Surrogate-model predictions

ML-r2SCAN+rVV10 run on P63/mmc NiAs(10-10)/P-3m1 HfS2(0001) interface (remark: this method failed a lab check: work of separation) finished: separation work = 0.28 J/m^2
ML-r2SCAN+rVV10 run on P21/c MoO2(010)/Fm-3m Ba2MgWO6(111) interface (remark: this method failed a lab check: work of separation) finished: separation work = 1.04 J/m^2
ML-r2SCAN+rVV10 run on Cu3Au(111) on top of SrF2(111) (remark: this method failed a lab check: a work of adhesion's change between two substrates) finished: ideal work of separation (W_sep) = 0.48 J/m^2
ML-r2SCAN+rVV10 run on Pm-3m TbHg(100)/P4/mmm BaNb4O6(001) interface finished: separation work = 2.3 J/m^2
ML-r2SCAN+rVV10 run on Cmcm TiSi2(001)/I-42d CuInS2(101) interface (remark: this method failed a lab check: work of separation) finished: separation work = 1.06 J/m^2
ML-r2SCAN+rVV10 run on I4/mmm Ba2HfS4(001) on R-3c ScBO3(10-14) finished: separation work = 0.77 J/m^2
ML-r2SCAN+rVV10 run on Pm-3m MgPd(100)/Pm-3m PrMg(110) interface finished: separation work = 2.81 J/m^2
ML-r2SCAN+rVV10 run on P-62m NaO(10-10)/P4/nmm CaHBr(001) interface finished: separation work = 0.33 J/m^2
ML-r2SCAN+rVV10 run on I4/mcm Hf2Ge(112)/I4/mmm Pt2Si(101) interface finished: separation work = 3.8 J/m^2
ML-r2SCAN+rVV10 run on CuAu(101) on top of LiNbO3(11−20) (remark: this method failed a lab check: a work of adhesion's change between two substrates) finished: ideal work of separation (W_sep) = 1.05 J/m^2
ML-r2SCAN+rVV10 run on I4/mcm Ta2B(001)/Fm-3m PrH2(111) interface finished: separation work = 2.5 J/m^2
ML-r2SCAN+rVV10 run on P63/mmc NiSb(0001) on I4/mcm Hf2Ge(112) finished: separation work = 3.82 J/m^2